Approximate values: calculated results with some random noise added.

Going by approximate hybrid DFT (HSE06), the interface segregation energy E_seg with respect to bulk Si for Ge on (110) Si with Se substitution for either Ge or Si at the interface (1.59×10¹⁴ per cm²) should be -0.16 eV.
System: PtSi/ZnTe(001) (remark: this method failed a lab check: a barrier's change between two contacts on one III–V crystal; this method failed a lab check: a barrier's change between two nitrides or other such compounds on Si or Ge); functional: approximate r2SCAN with HSE06 band edges; p-type barrier height: about 0.9 eV.
For the transition level (0/2-) above Ev of Al on Zr's site next to La on Zr's site in HfZrO4 (Pc, an ordered alloy) (remark: the host may rearrange around Al_Zr–La_Zr(0)), approximate hybrid DFT (HSE06) yields 1.6 eV.
The association energy (energy cost of separating the pair) for neutral defects obtained with approximate hybrid DFT (HSE06) for a missing lanthanum atom neighboring interstitial hydrogen in hexagonal La2O3 (remark: the host may rearrange around v_La–H_i(0); the host may rearrange around v_La(0)) is about 4.9 eV.
Property: metastable transition level (5+/4+) below Ec; system: lithium at the gallium position neighboring nitrogen at the oxygen position in monoclinic Ga2O3 (remark: Li_Ga–N_O(+5) has rearranged away from the named sites; the host may rearrange around Li_Ga–N_O(+5); Li_Ga–N_O(+5) may not be converged); approximate hybrid DFT (HSE06) value: about 3.58 eV.
Within the approximate r2SCAN+rVV10 with HSE06 band edges approximation, the valence band offset ΔEv (positive if lower in the substrate) for R3m InGaZnO4(11-20) on Fm-3m Ar(111) takes the value 4.49 eV.
For oxygen at the nitrogen position neighboring oxygen at the nitrogen position in wurtzite GaN, the transition level (2+/0) above Ev at the approximate DFT (r2SCAN) level of theory is about 2.47 eV.
Approximate r2SCAN+rVV10 with HSE06 band edges | ZrS2 monolayer contacted by TiN(110) (remark: this method failed a lab check: a barrier's change between two contacts, against spectra) | n-type barrier height | about 0.17 eV
At the approximate DFT (r2SCAN) level, the migration barrier in all three dimensions for gallium interstitial migration in ZnSe (F-43m, zinc-blende, singly positive) is 0.7 eV.
Estimated triple acceptor level (2-/3-) above Ev for a missing silicon atom in zinc-blende Si0.5Ge0.5 (an ordered alloy) (approximate DFT (r2SCAN)): 0.65 eV.
Within the approximate PBE0 approximation, the association energy (energy cost of separating the pair) for Ge_Al³⁻ + Mg_Al⁻ ⇌ (Ge_Al-Mg_Al)⁴⁻ for germanium at the aluminum position neighboring magnesium at the aluminum position in α-Al2O3 (R-3c) (remark: some electrons of Ge_Al–Mg_Al(-4) may be the host's own; some electrons of Ge_Al(-3) may be the host's own) takes the value -0.84 eV.
For MoSSe monolayer (Se side down) contacted by WSi2(110) (remark: this method failed a lab check: a barrier's change between two contacts, against spectra), the n-type barrier height at the approximate r2SCAN+rVV10 with HSE06 band edges level of theory is about 0.76 eV.
Next is vanadium at the silicon position in 3C-SiC (F-43m), where approximate hybrid DFT (HSE06) puts the donor level (+/0) below Ec at about 1.16 eV.
The predicted migration barrier in all three dimensions for aluminum interstitial migration in CdTe (F-43m, zinc-blende, singly positive), using approximate DFT (r2SCAN), is about 0.9 eV.
Modelling Be2Fe/4H-SiC(0001) (remark: this method failed its lab check) with approximate r2SCAN with HSE06 band edges, one finds that the n-type barrier height is 1.85 eV.
For reference, the approximate hybrid DFT (HSE06) migration energy along [0 1 0] for Cr migration by the interstitial mechanism in Al2O3 (C2/m, θ-phase, charge +3, unpaired electrons: 3) (remark: r2SCAN's barrier changed by +0.47 eV from the smaller supercell to the larger, so it may not be converged in the cell's size; In r2SCAN a form with the displaced host atom further from the guest, or the host further rearranged, lies up to 0.2 eV below the lowest compact form) is 1.5 eV.
Approximate DFT (r2SCAN) | scandium sitting on gallium or indium sites where the In0.25Ga0.75As layer meets the underlying GaAs(001) (0.78×10¹⁴ per cm²) | interfacial segregation energy relative to bulk GaAs | about -0.2 eV
